Calculated results with some random noise added

zinc-blende InP (space group F-43m), first-neighbour pair formed by a vacancy left by a missing P atom and the C-on-P substitution
functional: approximate HSE06
complex binding energy for total charge +2: 1.1 eV

beta-Ga2O3 (space group C2/m), N-on-O substitution adjacent to a single Cl atom replacing O
functional: approximate HSE06
remark: Cl_O–N_O(+4) may not be converged
transition level above valence band (+4/+2): 0.38 eV

CuAu-type InGaAs2, Si on In's site next to a vacancy of In, an ordered alloy
functional: approximate HSE06
remark: v_In can rearrange into a lower defect
binding energy when E_F lies at mid-gap: 0.58 eV

polar orthorhombic HfO2, Ta on Hf's site next to Y on Hf's site
functional: approximate HSE06
remark: some electrons of Ta_Hf–Y_Hf(-4) may be the host's own; some electrons of Ta_Hf–Y_Hf(-5) may be the host's own; Ta_Hf–Y_Hf(-5) may not be converged
transition level above valence band (-4/-5): 5.43 eV

litharge-type SnO, interstitial La atoms, q = +3
functional: approximate r2SCAN
remark: In r2SCAN a form with the displaced host atom further from the guest, or the host further rearranged, lies up to 0.3 eV below the lowest compact form
long-range migration barrier (within the (0 0 1) plane): 1.34 eV

cubic Sc2O3 (space group Ia-3), H atom at an interstitial site beside a H atom at an interstitial site
functional: approximate HSE06
energy released by the reaction H_i(-1) + H_i(-1) → H_i–H_i(-2): -0.14 eV

alpha-Al2O3, Ge on the Al site next to a Zr_Al substitution
functional: approximate HSE06
remark: some electrons of Ge_Al–Zr_Al(-3) may be the host's own
energy released by the reaction Ge_Al(-2) + Zr_Al(-1) → Ge_Al–Zr_Al(-3): 0.62 eV

Si-I, substitutional Bi on the Si site next to one Si atom in an interstitial position
functional: approximate HSE06
complex binding energy, Bi_Si(0) + Si_i(-1) → Bi_Si–Si_i(-1): 0.96 eV

Hf0.5Zr0.5O2 in hafnia's polar orthorhombic form, with Hf and Zr in alternate (001) planes, Ti atom occupying a Hf site
functional: approximate HSE06
transition level below conduction band (+1/0): 4.97 eV

wurtzite GaN, C-on-N substitution in the first coordination shell of an empty Ga lattice site
functional: approximate HSE06
remark: C_N–v_Ga(+4) can rearrange into a lower defect; C_N–v_Ga(+2) can rearrange into a lower defect; C_N–v_Ga can rearrange into a lower defect
position of the +4/+2 level above the VBM: 0.61 eV

zinc-blende GaAs, complex of a carbon atom occupying an arsenic site and a vacant gallium site
functional: approximate HSE06
remark: C_As–v_Ga(0) can rearrange into a lower defect; the host may rearrange around C_As–v_Ga(0); C_As–v_Ga can rearrange into a lower defect
0/-1 level relative to the VBM: 0.71 eV

NiSi, interstitial He atoms, orthorhombic
functional: approximate r2SCAN
migration barrier (along [0 1 0]): 1.38 eV

HfSiO4, Pd interstitial in charge state +2, zircon-type
functional: approximate r2SCAN
diffusion barrier (along [0 0 1]): 0.7 eV

ZnS (space group F-43m), S-site Cl with an adjacent S vacancy with charge +1, zinc-blende
functional: approximate r2SCAN
hopping barrier for long-range diffusion (in all three dimensions): 2.65 eV

rhombohedral LaAlO3 (space group R-3c), magnesium replacing an aluminum atom
functional: approximate HSE06
ε(+1/0) measured down from the conduction band edge: 4.92 eV

TiO2, Be on interstitial sites carrying total charge +2, anatase
functional: approximate HSE06
migration enthalpy (in all three dimensions): 1.34 eV

C (space group Fd-3m), complex of Si on the C sublattice and one As atom in place of a host C atom at nearest-neighbour separation
functional: approximate HSE06
neutral-state association energy: -1.92 eV

bulk hexagonal BN, complex of the Si-on-B substitution and the B monovacancy at nearest-neighbour separation
functional: approximate HSE06
remark: Si_B–v_B(-3) may not be converged
E(-2/-3) − E_VBM: 5.71 eV

zinc-blende SiGe, complex of B at a site normally held by Si and Sb on the Si sublattice at nearest-neighbour separation, an ordered alloy
functional: approximate HSE06
remark: B_Si(-1) can rearrange into a lower defect
defect-pair binding energy for B_Si(-1) + Sb_Si(+1) → B_Si–Sb_Si(0): 0.29 eV

crystalline InGaZnO4, with Ga and Zn ordered in rows, Al_Ga-Sn_Ga complex
functional: approximate HSE06
binding energy when E_F lies at the conduction band's bottom: -0.05 eV

cubic Y2O3 (space group Ia-3), Zr on Y's site next to interstitial H
functional: approximate HSE06
0/-1 level below the conduction band minimum: 0.88 eV

α-quartz SiO2, nearest-neighbor pair of a S_O substitution and C substituting for O
functional: approximate HSE06
binding energy when E_F lies at mid-gap: 0.82 eV

β-Si3N4, As(N) diffusing via V(N) carrying total charge +1
functional: approximate r2SCAN
migration barrier (along [0 0 1]): 5.21 eV

wurtzite ZnO, nearest-neighbor pair of a vacant Zn site and F substituting for O
functional: approximate HSE06
transition level above valence band (+1/0): 0.4 eV

wurtzite AlN, interstitial nitrogen
functional: approximate HSE06
energy of the 0/-1 transition below the conduction band bottom: 2.92 eV

zircon (ZrSiO4), F on O's site next to interstitial H
functional: approximate HSE06
binding energy of the complex formed via F_O(0) + H_i(-1) → F_O–H_i(-1): 0.86 eV

ZnTe (space group F-43m), N on the Te sublattice with a vacancy left by a missing Zn atom as its nearest neighbour
functional: approximate HSE06
remark: N_Te–v_Zn(+2) can rearrange into a lower defect; the host may rearrange around N_Te–v_Zn(+2); N_Te–v_Zn(+1) can rearrange into a lower defect; the host may rearrange around N_Te–v_Zn(+1); N_Te–v_Zn can rearrange into a lower defect
transition level above valence band (+2/+1): -0.07 eV

4H-SiC, complex of fluorine at a carbon site and a F_i interstitial
functional: approximate HSE06
remark: at or just beyond a band edge in HSE06
0/-1 level below the conduction band minimum: 0.17 eV

α-quartz GeO2, Y atom occupying a Ge site paired with an extra, interstitial H atom
functional: approximate HSE06
remark: Y_Ge can rearrange into a lower defect
neutral binding energy: 5.16 eV

tetragonal SrTiO3, Br(i) [+1]
functional: approximate r2SCAN
remark: The lowest form's or the saddle's largest moves, in the smaller cell and then in HSE06, add up to over 0.8 Å, so HSE06's value is less sure
migration barrier (in all three dimensions): 1.75 eV

zinc-blende ZnSe (space group F-43m), 1NN complex of Li at a site normally held by Zn with a single Zn vacancy
functional: approximate HSE06
remark: Li_Zn–v_Zn can rearrange into a lower defect
complex binding energy with E_F at mid-gap: -0.89 eV

bixbyite In2O3, N occupying one O site adjacent to Hf substituting for In
functional: approximate HSE06
remark: Hf_In–N_O(+3) has rearranged away from the named sites
+3/+2 ionization level above the VBM: 0.54 eV